ML-r²SCAN with HSE06 band edges predicts that LaPd3 on SiGe(001) (remark: this method failed a lab check) has an Ec − EF at the interface of 0.63 eV.

ML-r2SCAN meta-GGA gives La6YbNb2B2O8 (space group No. 107) a predicted VBM–CBM gap of 0.00 eV.

ML-HSE06 hybrid DFT predicts that CaZr(AsO4)2 (space group No. 166) has an electronic part of the relative permittivity (εel) of 3.17.

ML-r2SCAN meta-GGA predicts that V8Zn2C3N3 (space group No. 164) has a plasma energy of 2.01 eV.

ML-r²SCAN+rVV10 predicts that the (101) face of DyCu2Ga2 (space group No. 139) has a surface energy γ of 1.71 J m⁻².

ML-r²SCAN+rVV10 with HSE06 band edges predicts that MgF2 (110)/NiPS3 (001) has a barrier height for holes going from the film to the substrate of -4.76 eV.

ML-r2SCAN meta-GGA gives a neutral Li vacancy defect (v_Li) in Li4Zn9Hg3Os4O24 (space group No. 2) (Li-rich) an E_form of 3.70 eV.

ML-r²SCAN+U predicts that BeNiPd2O6 (space group No. 65) has a bulk modulus B of 214 GPa.